Neural-network predictions for known or invented materials (not first-principles results)

Calculations on Nd3CdCrO7 [P2/m] with ML-r2SCAN (remark: without LO-TO splitting) yield a maximum zone-center phonon frequency (no LO-TO splitting) of 662 cm-1.
Calculations on a-Si₂₁.₈Al₁₈.₆O₃₅.₈N₂₃.₈ with ML-r2SCAN (remark: a learned potential made the glass) yield an estimated band gap including tail states of 3.45 eV.
With ML-r2SCAN, we obtain for Ag2 I4 Mg1 [I-42m] a bulk modulus K of 13.8 GPa.
With ML-r2SCAN, we obtain for Cr5 Ti4 Zn1 [P4/mmm] an estimated bandgap energy of 0.00 eV.